Calculated results with some random noise added

At the approximate HSE06 level, Sr substituting for Hf adjacent to a single Mg atom replacing Hf in Hf0.5Zr0.5O2 in hafnia's polar orthorhombic form, with Hf and Zr in alternate (001) planes (remark: the host may rearrange around Mg_Hf–Sr_Hf(-2)) shows a ε(-2/-4) − E_V of 1.24 eV.

According to approximate HSE06, one F atom in place of a host O atom paired with Si at a site normally held by Hf at nearest-neighbour distance in o-HfO2 [Pca21] (remark: some electrons of F_O–Si_Hf(-3) may be the host's own; some electrons of F_O–Si_Hf(-5) may be the host's own; F_O–Si_Hf(-5) may not be converged; the host may rearrange around F_O–Si_Hf(-5)) has a transition level above valence band (-3/-5) of 5.66 eV.

At the approximate HSE06 level, the nearest-neighbour pair of one Ga atom in place of a host As atom and Be occupying one Ga site in cubic GaAs shows an energy of the 0/-1 transition above the valence band top of 0.33 eV.

According to approximate HSE06, a vacancy of Si next to interstitial F in 4H-SiC (remark: v_Si–F_i can rearrange into a lower defect) has a E(-1/-2) − E_VBM of 3.05 eV.